Estimates, from a fitted model

# ML-estimated highest Raman-active frequency [cm⁻¹]; ML-estimated Debye temperature Θ_D [kelvin]
AgGe2, 230 245
AgAl0.32Ga0.68O2, 710 404
La4VCo3O13, 760 426
YbAs2O4, 810 292
Na3B6AsO13, 1400 493
Ba0.87Mn0.13S, 270 232
WS1.62Se0.38, 440 251
Br2O5, 890 222
DyPPd, 280 292
Mo2TlCs4Cl15, 380 135
YKGeSe4, 300 189
TiBaC2, 1100 325
Sr2As2O7, 930 373
Co4BiCe4 (Pbam, no. 55), 240 194
CrSnS3, 370 272
CaCl6, 440 173
Ag2Cu(WO4)2 (P-1), 940 250
Ba1.01Ag0.9Li0.1Sb, 210 210
HCI3O6, 2500 184
Mg1.44Fe0.56SiO4, 990 652
Mn3S4, 350 318
Sr2Fe0.69Ca0.31TeO6 (C2/m, no. 12), 770 437
ErSiBiO5, 970 380
V4Te16Pd3, 260 161